Task: estimate the ML-r²SCAN result for an amorphous SiO2–HfO2 dielectric stack incorporating a layer of Li–Dy–O with cation fractions of 75% Li and 25% Dy (remark: a learned potential made the glass; this method failed a lab check; the HfO2 is largely crystalline).
Answer: threshold voltage shift ΔV_th -0.763 V

Task: estimate the ML-r²SCAN result for a Ti2In5 contact on 4H-SiC(0001).
Answer: interfacial energy 1.48 J/m2

Task: estimate the ML-r²SCAN with HSE06 band edges result for Mg(Al) in Al2O3 (aluminium oxide) (space group C2/m) (remark: further charges may be stable).
Answer: ε(0/-) − E_v 1.35 eV

Task: estimate the ML model of the study of a defect (r²SCAN+rVV10, against HSE06's band edges) result for interstitial H in Zr2O2SeTe (space group P4/nmm) (remark: further charges may be stable).
Answer: defect formation enthalpy at mid-gap E_F under the growth conditions most favourable to the defect 1.89 eV

Task: estimate the ML-r²SCAN+rVV10 with HSE06 band edges result for monolayer PbI2 on NiAl(110) (remark: this method failed a lab check).
Answer: n-type barrier height 0.47 eV

Task: estimate the ML-r²SCAN+rVV10 result for Im-3m Ta(110) on Fm-3m CaO(100) (remark: this method failed a lab check).
Answer: ideal work of separation 1.16 J/m2

Task: estimate the ML-r²SCAN+rVV10 result for amorphous Hf41Zr37Ba22 oxynitride with 47% N (remark: a learned potential made the glass).
Answer: mass density (ρ) 7.00 g/cm3

Q: What does ML-r²SCAN give for the a-Al2O3/crystalline NbBaN2 interface (remark: a learned potential made the glass; this method failed a lab check)?
A: The WF_eff is 3.27 eV.